Machine-learning estimates, not calculations

According to ML-predicted r2SCAN+rVV10, a LaPt2 (111) [Fd-3m]/ZrRh3 (111) [Pm-3m] stack has an ideal work of separation of 3.87 J m⁻².

According to ML-predicted r2SCAN+rVV10, a Mo3Ga (110) [Pm-3n]/SrWO4 (112) [I41/a] stack (remark: this method failed a lab check: work of separation) has an ideal work of separation of 1.47 J m⁻².

At the ML-predicted r2SCAN+rVV10 level, the W (110)/HfSi (210) (FeB type) interface (remark: this method has passed no lab check, and failed one on pairs that react) shows an ideal work of separation of 4.26 J m⁻².

At the ML-predicted r2SCAN+rVV10 level, an Er (10-11) [P63/mmc]/YPO4 (100) [I41/amd] stack (remark: this method failed a lab check: work of separation) shows an ideal work of separation of 1.69 J m⁻².